Calculated results with some random noise added

We ran approximate HSE06 on the nearest-neighbour pair of Ti at a site normally held by Ga and S on the O sublattice in β-Ga2O3 (remark: S_O–Ti_Ga(+5) may not be converged) and found that its location of ε(+5/+3) above the valence band edge is 0.55 eV.